Surrogate-model predictions

Compound & Theory & Remark & Result \\
\hline
orthorhombic CaAg(001)/trigonal Ge2Sb2Te5(0001) & surrogate r²SCAN+rVV10 & this method failed a lab check: work of separation & separation work 1.45 J/m2 \\
cubic VH2(111)/rhombohedral NaYS2(0001) & surrogate r²SCAN+rVV10 & this method failed a lab check: work of separation & separation work 0.3 J/m2 \\
fcc Rh(111)/orthorhombic CaAg(001) & surrogate r²SCAN+rVV10 & - & separation work 2.82 J/m2 \\
NaCl-type NdTe(100)/scheelite-type HfGeO4(001) & surrogate r²SCAN+rVV10 & this method failed a lab check: work of separation & separation work 1.17 J/m2 \\
Al(001) on a V-ended V3Si(001) (A15 structure) substrate & surrogate r²SCAN+rVV10 & this method has passed no lab check, and failed one on pairs that react & ideal work of separation (W_sep) 3.6 J/m2 \\
trigonal BaMg2Sb2(0001)/rhombohedral NaHF2(01-12) & surrogate r²SCAN+rVV10 & - & separation work 0.62 J/m2 \\
tetragonal WSi2(110)/rhombohedral MgTiO3(0001) & surrogate r²SCAN+rVV10 & this method failed a lab check: work of separation & separation work 0.94 J/m2 \\
hexagonal CdS(0001)A/tetragonal Rb2HgO2(101) & surrogate r²SCAN+rVV10 & - & separation work 0.65 J/m2 \\